ML estimates for possibly hypothetical materials:

Co2LaGe (#194) | ML-r²SCAN | R at λ = 450 nm: 46.8 %
GaZr4Ge2 (#122) | ML-r²SCAN | R at λ = 450 nm: 43.9 %
ZrPd9Sb2 (#123) | ML-r²SCAN | R at λ = 450 nm: 58.0 %
Bi2Sn8Se (#12) | ML-r²SCAN | R at λ = 450 nm: 75.7 %
Pt18Sn8V3Mg2Y3 (#5) | ML-r²SCAN | R at λ = 450 nm: 51.5 %
NiNb2Se6 (#12) | ML-r²SCAN+rVV10 | R at λ = 450 nm: 37.3 %
Zr9Fe3MoRu33 (C2/m) | ML-r²SCAN | R at λ = 450 nm: 62.5 %
Sn6Sc12Pu2B5N7 (#123) | ML-r²SCAN | R at λ = 450 nm: 42.7 %